Estimated by a model fitted to DFT

| compound | symmetry | case | theory | remark | result |
|---|---|---|---|---|---|
| 4H-SiC | P63mc | In at a C site beside substitutional Ga on the Si sublattice | ML-estimated HSE06 | shallow levels aren't counted | charge transition level (0/-1) below the conduction band minimum 1.44 eV |
| ferroelectric orthorhombic HfO2 | - | single Cu interstitial and one C atom in place of a host Hf atom on neighbouring sites | ML-estimated HSE06 | - | binding energy (positive if they attract) (C_Hf(-2) + Cu_i(-1) → C_Hf–Cu_i(-3)) 2.95 eV |